* GaAs1−xSbx (x = 0.125)/InxGa1−xAs (x = 0.75) heterostructure grown on GaAs(001): ML-HSE06 + SOC (remark: this method failed a lab check) hole barrier from the first layer into the second -0.1 eV
* AlAs1−xSbx (x = 0.9375)/AlAs1−xSbx (x = 0.875) heterostructure grown on InAs(110): ML-HSE06 + SOC (remark: this method failed a lab check) hole barrier from the first layer into the second 0.1 eV
* ZnxCd1−xTe (x = 0.625)/In0.0625Al0.6875Ga0.25As0.1875Sb0.8125 heterostructure grown on InAs0.25P0.75(110): ML-HSE06 + SOC (remark: this method failed a lab check) hole barrier from the first layer into the second -0.3 eV
* InxGa1−xP (x = 0.875)/GaAs1−xPx (x = 0.75) heterostructure grown on GaSb(001): ML-HSE06 + SOC (remark: this method failed a lab check) hole barrier from the first layer into the second -0.4 eV
* InxAl1−xAs (x = 0.625)/Al0.625Ga0.375As0.1875Sb0.8125 heterostructure grown on GaSb(001): ML-HSE06 + SOC (remark: this method failed a lab check) hole barrier from the first layer into the second -0.3 eV
* GaAs/ZnSe0.75Te0.25 on Zn0.875Cd0.125S(001): ML-HSE06 + SOC (remark: this method failed a lab check) hole barrier from the first layer into the second 0.5 eV
* InxGa1−xP (x = 0.5)/Ge1−xSnx (x = 0.03125) heterostructure grown on GaAs(001): ML-HSE06 + SOC (remark: this method failed a lab check) hole barrier from the first layer into the second -1.1 eV
* Al0.375Ga0.625As0.75P0.25/ZnS1−xTex (x = 0.375) heterostructure grown on InP(110): ML-HSE06 + SOC (remark: this method failed a lab check) hole barrier from the first layer into the second 0.3 eV
* AlAs1−xSbx (x = 0.5)/GaAs1−xSbx (x = 0.9375) heterostructure grown on InP(001): ML-HSE06 + SOC (remark: this method failed a lab check) hole barrier from the first layer into the second -0.9 eV
* In0.8125Ga0.1875P/Ge on GaAs(001): ML-HSE06 + SOC (remark: this method failed a lab check) hole barrier from the first layer into the second -0.9 eV
* InAs1−xPx (x = 0.4375)/AlxGa1−xSb (x = 0.25) heterostructure grown on InAs(001): ML-HSE06 + SOC (remark: this method failed a lab check) hole barrier from the first layer into the second -0.6 eV
* InAs/GaAs1−xSbx (x = 0.1875) heterostructure grown on InP(001): ML-HSE06 + SOC (remark: this method failed a lab check) hole barrier from the first layer into the second -0.1 eV